ML estimates.

Crystal  Method  Remark  Energy of formation (E_form) [eV atom⁻¹]
amorphous Sb27As14Ge10Se49  ML-r2SCAN+D3  a learned potential made the glass  -0.1
amorphous Sb45Sr34Al21 oxide  ML-r2SCAN  a learned potential made the glass  -2.5